# Learned estimates of DFT results for known or invented materials

Within ML-r2SCAN, KMgPO4 (Pnma) is found to have an electron mass (along c) of 0.50 m_e.
Co2Mn2O5 (Cccm) was studied in ML-r2SCAN+U, where its electron mass (along c) equals 1.36 m_e.
YbCs2P4O12 (I-4) was studied in ML-r2SCAN, where its electron mass (along c) equals 0.53 m_e.
Within ML-r2SCAN+U, CaYO5Sn (C2/c) is found to have an electron mass (along c) of 2.15 m_e.
Within ML-r2SCAN+U, Ca2Nb2O7 (Cmc21) is found to have an electron mass (along c) of 2.9 m_e.
InAgBa2Te5 (Cmc21) was studied in ML-r2SCAN+rVV10, where its electron mass (along c) equals 0.57 m_e.
VGaNiO4 (Imma) was studied in ML-r2SCAN+U, where its electron mass (along c) equals 5.7 m_e.
Within ML-r2SCAN, ammonium silicofluoride (I4/m) is found to have an electron mass (along c) of 0.58 m_e.
Within ML-r2SCAN+rVV10, Zn2RbKAs2 (P-3m1) is found to have an electron mass (along c) of 0.34 m_e.
Within ML-r2SCAN, Hf7ZrO16 (P-42m) is found to have an electron mass (along c) of 2.62 m_e.
Within ML-r2SCAN, NbAl3O6 (R-3m) is found to have an electron mass (along c) of 7.4 m_e.
Within ML-r2SCAN, TiAlRbO4 (Imm2) is found to have an electron mass (along c) of 12.5 m_e.
KLiB2H6I2 (P-3) was studied in ML-r2SCAN+rVV10, where its electron mass (along c) equals 1.19 m_e.
K2YGaBr6 (R3) was studied in ML-r2SCAN+rVV10, where its electron mass (along c) equals 1.45 m_e.
MgPAsO6 (P-31c) was studied in ML-r2SCAN, where its electron mass (along c) equals 0.77 m_e.
KAcOS (R-3m) was studied in ML-r2SCAN, where its electron mass (along c) equals 0.67 m_e.
Ti8H18BrLiP2O4 (Fdd2) was studied in ML-r2SCAN+rVV10, where its electron mass (along c) equals 3.7 m_e.
Within ML-r2SCAN, Bi3Re4Zn4LaO24 (P21212) is found to have an electron mass (along c) of 5.7 m_e.
Np2KO5F (P4/mmm) was studied in ML-r2SCAN, where its electron mass (along c) equals 6.6 m_e.
SrCaV2O7 (Pnma) was studied in ML-r2SCAN, where its electron mass (along c) equals 7.9 m_e.
strontium pyroarsenate (Pnn2) was studied in ML-r2SCAN, where its electron mass (along c) equals 0.51 m_e.
Within ML-r2SCAN+rVV10, Cs3KNa2Bi2 (P3m1) is found to have an electron mass (along c) of 0.145 m_e.
Zn2RbCsAs2 (P-3m1) was studied in ML-r2SCAN+rVV10, where its electron mass (along c) equals 0.38 m_e.
BaCaMo2O8 (I-4m2) was studied in ML-r2SCAN, where its electron mass (along c) equals 1.11 m_e.